Estimated by a model fitted to DFT

diamond cubic Si (space group Fd-3m), complex formed by a substitutional Ge dopant and a substitutional Pt dopant (Ge_Si–Pt_Si) by ML-predicted DFT-HSE06 (remark: shallow levels aren't counted) => transition level above valence band (+1/0) 0.34 eV
CaF2 (space group Fm-3m), complex formed by a P dopant on a F site and a vacant Ca site (P_F–Va_Ca) by surrogate DFT-HSE06 (remark: shallow levels aren't counted) => transition level above valence band (0/-1) 4.89 eV
InGaZnO4 (space group P2/m), complex formed by a Re dopant on an In site and interstitial F (Re_In–F_i), modeled as an ordered alloy by surrogate DFT-HSE06 => binding energy (positive if they attract) (Fermi level at the conduction band's bottom) 0.55 eV
wurtzite BeO, Ge diffusing interstitially, charge state +2 by estimated DFT-r2SCAN => migration barrier 1.38 eV
2H-WS2 (space group P63/mmc), P on W's site next to interstitial Na by ML-predicted DFT-HSE06 => binding energy (positive if they attract) (between neutral defects) 2 eV
monoclinic ZrO2 (space group P21/c), Ti on Zr's site next to Zn on Zr's site by ML-estimated DFT-HSE06 => binding energy (positive if they attract) (Ti_Zr(0) + Zn_Zr(0) → Ti_Zr–Zn_Zr(0)) 0.35 eV
hexagonal GaN, complex formed by an As dopant on a Ga site and an As dopant on a N site (As_Ga–As_N) by ML-estimated DFT-HSE06 => binding energy (positive if they attract) (between neutral defects) 0.79 eV
β-Si3N4 (space group P6_3/m), complex formed by interstitial Fe and interstitial O (Fe_i–O_i) by ML-DFT-HSE06 => binding energy (positive if they attract) (between neutral defects) 2.75 eV